In place of calculations or measurements, all entries below give a machine-learned model's estimate of what the named method would yield. Some random noise has been added.

Here the relaxed adhesion energy (work per area to split the interface, minimized over which surface keeps the impurity) for the interface between Tl(0001) and sinoite-type Si2N2O(110) containing 12.9 atoms/nm² of Cl (remark: this method failed its lab check) is given by ML-r2SCAN+rVV10 as about 0.70 J/m2.
If ML-r2SCAN is used for In at a site normally held by Ge at the interface of FeGe (FeSi type) on Ge(110) (remark: an idealized interface), the resulting segregation energy (final minus initial energy as the dopant leaves the semiconductor interior for the best interface site) is -0.6 eV.
Applied to SnO2 in which an empty Sn lattice site has captured interstitial O, ML-HSE06 gives the pair binding energy (energy of the isolated neutral defects minus that of the neutral pair) as 3.7 eV.
For the RuAl(110)/YOF(0001) (rhombohedral oxyfluoride structure) stack with S impurities at 3.0e14 cm⁻² between the layers (remark: not checked against measurements), the ML-r2SCAN work of adhesion (energy per area to part the interface into relaxed surfaces, leaving the impurity where the energy is lower) is 0.1 J/m².
The ML-HSE06 value of the association energy (energy released on pairing, with all species neutral) for the 1NN complex of interstitial Cu with the Cl_i defect in 4H-SiC is 1.99 eV.
Property: segregation energy (negative when the best interface site is more stable than a site inside the semiconductor); system: Be substituting for Ge sitting between the LaSi film and the Ge(001) surface (remark: an idealized interface); ML-r2SCAN value: -0.70 eV.
Our ML-r2SCAN estimate of the segregation energy (minimum dopant energy over interface sites minus its energy within the semiconductor) for substitutional B on the Si site at the buried interface of amorphous Y2Zr2O7-covered Si3Ge(001) (remark: an idealized interface; a learned potential made the glass) is -0.40 eV.
The value we adopt for the ML-r2SCAN work of separation after relaxation of Li(110) deposited over 9.3 B atoms per square nanometre on rock salt-type HfC(110) (remark: not checked against measurements) is 1.74 J/m².
Within the ML-HSE06 approximation, the capture energy (drop in energy on adding one neutral interstitial to the neutral cluster) for a single Zr interstitial added to a vacancy with three B on neighbouring lattice sites in Si takes the value about 5.3 eV.
The interstitial-to-cluster binding energy for interstitial Ni held at a single As3V defect in silicon (remark: all defects neutral), according to ML-HSE06, is about 2.4 eV.
